Se₄SnY₂ (Fd3̄m, No. 227) by ML-r²SCAN + spin-orbit coupling => linear-in-k valence-band spin-splitting parameter 0.0000 eV Å
C₂₆H₃₉Re₂N₂S₄Ni (C2, No. 5) by ML-r²SCAN+rVV10 shifted to the HSE06 gap => α_dir(589 nm) 0.0 per μm
BaMg₂P₂(0001)/Bi₂O₂Se(103) interface by ML-r²SCAN+rVV10 => smallest cross-interface atomic separation 1.95 angstrom
Ag₄Ge₃TiY₂ (P4̄m2, No. 115) by ML-r²SCAN => ω_p,max 2.47 eV
AuCrMo₆ (Amm2, No. 38) by ML-r²SCAN => longitudinal sound velocity v_L 5.66 km s⁻¹
AgAlGaPd₂Sb (Imm2, No. 44) by ML-r²SCAN => smallest eigenvalue of the unscreened plasma frequency tensor 4.66 eV
CaCuF₆Tl₂ (I4/mmm, No. 139) by ML-HSE06 => predicted energy gap including spin-orbit interaction 4.03 eV
Cu₄La₃Nb₄O₂ (I4/mmm, No. 139) by ML-r²SCAN => mean interband ε″ (800–2500 nm) 36.0